Machine-learning estimates, not calculations

We ran ML-predicted r²SCAN+rVV10 on an orthorhombic iridium monosilicide (011)/cubic scandium antimonide (100) stack and found that its W_sep is 1.6 J/m2.

We ran ML-predicted r²SCAN+rVV10 on a TiAl3-type NbGa3(112)/cubic K2Pt(110) stack (remark: this method failed a lab check: work of separation) and found that its W_sep is 1.4 J/m2.

When a trigonal tantalum hemicarbide (10-10)/hexagonal LaCu2(0001) stack is calculated with ML-predicted r²SCAN+rVV10, the W_sep is 4 J/m2.

We ran ML-predicted r²SCAN+rVV10 on Pnnm Pd2B(101) on P-4m2 AlInP2(112) [zincblende (110)] (remark: this method failed a lab check: work of separation) and found that its W_sep is 1.6 J/m2.

We ran ML-predicted r²SCAN+rVV10 on the interface between aluminum(001) and calcium hexaboride-structured lanthanum hexaboride (111) (remark: this method has passed no lab check, and failed one on pairs that react) and found that its W_sep is 1.4 J/m2.

When a cubic Mo3Ga(110)/CrB-type nickel monoboride (110) stack is calculated with ML-predicted r²SCAN+rVV10, the W_sep is 5.8 J/m2.

When Fm-3m Cu(111) on Pa-3 RuTe2(100) is calculated with ML-predicted r²SCAN+rVV10 (remark: this method failed a lab check: work of separation), the W_sep is 1.6 J/m2.

When a B2 TmTl(111)/hexagonal tungsten disulfide (0001) stack is calculated with ML-predicted r²SCAN+rVV10 (remark: this method failed a lab check: work of separation), the W_sep is 1.3 J/m2.

When Cmcm NiB(111) on I4/mmm HfH2(112) is calculated with ML-predicted r²SCAN+rVV10, the W_sep is 2.9 J/m2.

When P63/mmc NbSe2(0001) on I4/m Zr5Te4(110) is calculated with ML-predicted r²SCAN+rVV10, the W_sep is 1 J/m2.

When C2/m CuAl(001) on Pm-3m Pd3Sn(100) is calculated with ML-predicted r²SCAN+rVV10, the W_sep is 4.7 J/m2.

When a Cu3Au-type VIr3(111)/face-centered cubic palladium(111) stack is calculated with ML-predicted r²SCAN+rVV10, the W_sep is 4.9 J/m2.

When a cubic V3Sb(110)/hexagonal niobium nitride (10-10) stack is calculated with ML-predicted r²SCAN+rVV10, the W_sep is 4.2 J/m2.

We ran ML-predicted r²SCAN+rVV10 on P-6m2 MoC(10-10) on F-43m YNiSb(110) (remark: this method failed a lab check: work of separation) and found that its W_sep is 3 J/m2.

We ran ML-predicted r²SCAN+rVV10 on a cubic Pd3Sn(111)/Fe2P-type palladium silicide (0001) stack and found that its W_sep is 2.8 J/m2.

When P-6m2 ZrTe(11-20) on R-3m KLaO2(0001) is calculated with ML-predicted r²SCAN+rVV10 (remark: this method failed a lab check: work of separation), the W_sep is 0.3 J/m2.

We ran ML-predicted r²SCAN+rVV10 on a cubic TiIr3(110)/hexagonal holmium(0001) stack and found that its W_sep is 4.8 J/m2.

We ran ML-predicted r²SCAN+rVV10 on a tetragonal magnesium fluoride (100)/silicon carbide (110) [F-43m] stack and found that its W_sep is 1 J/m2.

When I-4 Ni3P(110) on Pm-3m Cu3Au(110) is calculated with ML-predicted r²SCAN+rVV10, the W_sep is 2.8 J/m2.

When a B1 magnesium oxide (100)/trigonal Mg3Nb6O11(0001) stack is calculated with ML-predicted r²SCAN+rVV10, the W_sep is 0.9 J/m2.

We ran ML-predicted r²SCAN+rVV10 on I4/mmm Ca4P2O(001) on F-43m InAs(100) and found that its W_sep is 0.9 J/m2.

We ran ML-predicted r²SCAN+rVV10 on a rock-salt niobium nitride (100)/tantalum nitride (10-10) [P-6m2] stack and found that its W_sep is 2.1 J/m2.

When a cubic niobium monoxide (100)/cubic silicon(100) stack is calculated with ML-predicted r²SCAN+rVV10 (remark: this method failed a lab check: work of separation), the W_sep is 3.3 J/m2.

We ran ML-predicted r²SCAN+rVV10 on a C15 PrPt2(100)/hexagonal tungsten disulfide (0001) stack (remark: this method failed a lab check: work of separation) and found that its W_sep is 1 J/m2.

When a cubic Ni3Ge(111)/hexagonal nickel antimonide (0001) stack is calculated with ML-predicted r²SCAN+rVV10, the W_sep is 3.5 J/m2.

We ran ML-predicted r²SCAN+rVV10 on the interface between ruthenium(0001) and niobium monoxide-structured niobium monoxide (110) (remark: this method has passed no lab check, and failed one on pairs that react) and found that its W_sep is 3.7 J/m2.

When P6/mmm TiB2(0001) on Fd-3m ScNi2(111) is calculated with ML-predicted r²SCAN+rVV10, the W_sep is 5 J/m2.

When a hexagonal Zr5Al3C(10-10)/monoclinic lanthanum disilicate (011) stack is calculated with ML-predicted r²SCAN+rVV10 (remark: this method failed a lab check: work of separation), the W_sep is 1 J/m2.

We ran ML-predicted r²SCAN+rVV10 on a cubic BaNbO3(100)/triclinic Nb2Se9(001) stack (remark: this method failed a lab check: work of separation) and found that its W_sep is 1.2 J/m2.

We ran ML-predicted r²SCAN+rVV10 on a B2 PrHg(111)/cubic germanium(100) stack (remark: this method failed a lab check: work of separation) and found that its W_sep is 2.3 J/m2.

We ran ML-predicted r²SCAN+rVV10 on the interface between lanthanum(111) and indium oxide (0001) (corundum type) (remark: this method failed a lab check: a work of adhesion's change between two substrates) and found that its W_sep is 3.1 J/m2.

We ran ML-predicted r²SCAN+rVV10 on a body-centered cubic tantalum(110)/face-centered cubic aluminum(100) stack and found that its W_sep is 4.4 J/m2.